Approximate values from a learned model (not calculations).

an ML model of the study of adsorption in HSE06 (starting from r2SCAN's structures) predicts that TiC(100) [Fm-3m] has an adsorption energy of H by HSE06 of -0.61 eV.
ML-r²SCAN predicts that Ac3In3Ir2Rh2(130) [Cmcm] has a work function of 3.30 eV.
ML-r2SCAN+rVV10 predicts that a film of cubic CaTe(100) on cubic NaF(100) (remark: this method failed a lab check) has a work of separation of 0.34 J/m².
ML-r²SCAN predicts that LaFeH5 [Cmcm] has an electron effective mass of 1.35 m_e.
ML-r2SCAN with HSE06 band edges gives the interface between Ta3B4 and ZnO(0001) (remark: this method failed a lab check) an electron barrier of -0.56 eV.
ML-r²SCAN gives KNbTeO6 [P312] an electron effective mass of 0.83 m_e.
ML-r²SCAN gives Ta2Nb2V2Zn3In3 [Cmm2] a bulk modulus of 134 GPa.
ML-HSE06 with spin–orbit coupling gives InAs/In0.375Al0.3125Ga0.3125As on GaSb(001) (remark: this method failed a lab check) an electron barrier from the first layer into the second of 0.41 eV.
ML-r²SCAN predicts that ZrO2 with a crystalline NbPd metal gate (remark: a learned potential made the glass) has a unrelaxed work of separation of 3.11 J/m².
ML-r2SCAN+rVV10 with HSE06 band edges predicts that antimony replacing tellurium in ordered Ba0.5Ca0.5Te2 [P4/nbm] (remark: further charges may be stable) has a transition level above valence band (0/-1) of 0.03 eV.
an ML model of a dielectric-dependent hybrid with spin–orbit coupling predicts that the SrGeO3/KNbO3 heterojunction on SrTiO3(001) (remark: this method failed a lab check) has a hole barrier from the first layer into the second of 0.21 eV.
ML-r²SCAN predicts that BaTi(BO3)2 [R-3] (remark: without LO-TO splitting) has a highest zone-center phonon of 1255 cm-1.
ML-r²SCAN gives a neutral vacant tin site in Sn2Cu9Zn3 [C222] (under tin-rich conditions) a formation energy of 1.16 eV.
ML-r²SCAN gives LaSeF [P4/nmm] an electronic permittivity by r2SCAN of 5.81.
ML-r2SCAN+rVV10 on a learned potential's paths gives Mg migration by the vacancy mechanism in Mg3CdS4 [P-43m] (charge: 2, path: the easiest) a migration barrier of 0.89 eV.
ML-r2SCAN with HSE06's shift gives amorphous (HfO2)0.551(Al2O3)0.156(SiO2)0.251(Ta2O5)0.042 (remark: a learned potential made the glass; this method failed a lab check) a predicted Tauc gap of 5.44 eV.
ML-DFT-LDA predicts that YGeBi2(151) [Cmcm] has a work function of 4.14 eV.
ML-r²SCAN predicts that the (001) surface of Ru2CuZn9 [P4/mmm] has a work function of 4.19 eV.
ML-r²SCAN predicts that HfO2 with a SbTl metal gate (remark: a learned potential made the glass; this method failed a lab check) has an effective work function of 4.16 eV.
ML-r²SCAN gives ordered Ta0.5Nb2.5Mo2 [P4/mmm] a shear modulus of 60 GPa.
ML-r2SCAN on a learned potential's paths gives Zr migration by the vacancy mechanism in Y2ZrNb2B10 [P4/mnc] (path: the easiest) a migration barrier of 4.68 eV.
ML-HSE gives TlCsTeO3 [P-3] a formation energy of -1.13 eV/atom.
ML-r²SCAN predicts that YRhPt(011) [Imma] has a surface energy of 1.78 J/m2.
ML-HSE06 with spin–orbit coupling predicts that the GaAs1−xSbx (x = 0.6875)/InAs1−xPx (x = 0.8125) heterojunction on InP(001) (remark: this method failed a lab check) has an electron barrier from the first layer into the second of -0.35 eV.
an ML model of a dielectric-dependent hybrid with spin–orbit coupling predicts that the LaAlxSc1−xO3 (x = 0.75)/KxAg1−xTaO3 (x = 0.5) heterojunction on Ba0.5Sr0.5TiO3(001) (remark: this method failed a lab check) has a hole barrier from the first layer into the second of -0.22 eV.
ML-r2SCAN+U gives FeBr2·4H2O(100) [P2_1/c] (from the bulk band edges) an ionization potential of 5.54 eV.
ML-r2SCAN with hybrid band edges predicts that Al0.5Ta0.5O1.45N0.36 on a ML WS2 substrate (remark: a learned potential made the glass; this method failed a lab check) has an electron barrier of 0.83 eV.
ML-r²SCAN gives the (010) surface of Y2ThMo [Pnma] a surface energy of 1.08 J/m2.
ML-r²SCAN gives Mg8ZnIn2 [Immm] a predicted band gap of 0.00 eV.
ML-r²SCAN gives NbAlB [Cmcm] a formation energy of -0.57 eV/atom.
ML-r²SCAN predicts that HfO2 with a crystalline IrHf metal gate, interfacial oxygen 2 nm⁻² (remark: a learned potential made the glass; this method failed a lab check) has an effective work function of 3.88 eV.
ML-r²SCAN gives NaSc2AsS2 [R-3m] a predicted band gap of 0.41 eV.